Output of a DFT surrogate for real and hypothetical materials (not first-principles results).

formula; symmetry; case; theory; remark; (0/-1) defect level above the top of the valence band [eV]
trigonal MgCaTe2; P3m1; Te interstitial (Te(i)); ML-r²SCAN+rVV10 with HSE06 band edges; further charges may be stable; 1.93
tetragonal BaAtF; P4/nmm; At monovacancy (V(At)); ML-r²SCAN with HSE06 band edges; further charges may be stable; 4.10